Surrogate-model predictions

Crystal	Space group	System	Method	Remark	Result
ZrO2	P21/c	Nb migration by the interstitial mechanism, monoclinic, charge +5	surrogate r2SCAN	-	migration barrier 2.16 eV
ordered Hf0.5Zr0.5O2	Pc	migration of the Cu interstitial, ordered ferroelectric, +2 charge state	surrogate r2SCAN	-	migration barrier 1.68 eV
bixbyite In2O3	Ia-3	vacancy on the In sublattice adjacent to Fe at an interstitial site (V_In–Fe_i)	estimated HSE06	shallow levels aren't counted	charge-state transition level (+2/+1) referenced to the VBM 0.72 eV
alpha-Al2O3	-	Mo-for-Al substitution adjacent to Cu at an interstitial site (Mo_Al–Cu_i)	ML-predicted HSE06	shallow levels aren't counted	charge-state transition level (+2/+1) under the CBM 4.17 eV
Y3Al5O12	Ia-3d	Se migration by the vacancy mechanism, garnet, on O's site, paired with a vacancy of O, charge 0	ML-predicted r2SCAN	-	migration barrier 3.58 eV
beta-Ga2O3	-	S-for-O substitution adjacent to Co at an interstitial site (S_O–Co_i)	ML-HSE06	-	pairing energy (isolated defects minus complex) for S_O^{×} + Co_i^{••} → (S_O-Co_i)^{••} -0.04 eV
wurtzite GaN	P63mc	Ag on Ga's site next to Hf on Ga's site	ML-predicted HSE06	shallow levels aren't counted	acceptor ionization energy (0/−1) 1.18 eV
HfO2	Pca21	migration of the N interstitial, polar orthorhombic, +5 charge state	ML-r2SCAN	-	migration barrier 1.06 eV
diamond cubic Si	-	substitutional Sn atom adjacent to vanadium at an interstitial site	surrogate HSE06	shallow levels aren't counted	charge-state transition level (+2/+1) referenced to the VBM 0.4 eV
h-BN	-	Zr-for-B substitution adjacent to a vacancy on the N sublattice (Zr_B–V_N)	surrogate HSE06	shallow levels aren't counted	charge-state transition level (+2/+1) referenced to the VBM 1.15 eV
cubic ZnS	-	Cl-for-S substitution adjacent to Mn at an interstitial site (Cl_S–Mn_i)	surrogate HSE06	shallow levels aren't counted	charge-state transition level (+2/+1) referenced to the VBM 2.06 eV
4H-SiC	-	As-for-Si substitution adjacent to Fe at an interstitial site (As_Si–Fe_i)	estimated HSE06	-	pairing energy (isolated defects minus complex) for As_Si^{•} + Fe_i^{×} → (As_Si-Fe_i)^{•} 0.05 eV